Machine-learning estimates, not calculations

Compound & Symmetry & System & Theory & Result \\
\hline
4H-SiC & - & Au_Si-P_C pair & surrogate HSE06 & binding energy (positive if they attract) (between neutral defects) 3.43 eV \\
wurtzite gallium nitride & #186 & manganese-on-gallium substitution next to a vanadium interstitial defect & ML-estimated DFT-HSE06 & pairing energy for Mn_Ga′ + vanadium_i^{••} → (Mn_Ga–vanadium_i)^{•} (isolated defects minus complex) 1.88 eV \\
wurtzite AlN & P63mc & Se substituting for N next to a C interstitial & surrogate HSE06 & pair binding energy (Se_N(+1) + C_i(+4) → Se_N–C_i(+5)) -1.94 eV \\
theta-aluminium oxide & - & Li interstitial neighboring the vanadium interstitial & ML-predicted DFT-HSE06 & E$_{bind}$ (positive = bound) for E$_F$ at the CBM 0.96 eV \\